Within ML-DFT-r2SCAN, Ag40Au15Hg in P1, #1 is found to have a predicted band gap with SOC of 0.00 eV.
Within ML-r2SCAN+rVV10, SrYAgSeS2 in Cmcm is found to have a predicted E_g^dir of 2.03 eV.